{"compound": "orthorhombic yttrium palladium germanide Y₃Pd₂Ge₇", "space_group": "#65", "method": "ML-r²SCAN", "energy of cohesion [eV per atom]": 4.61}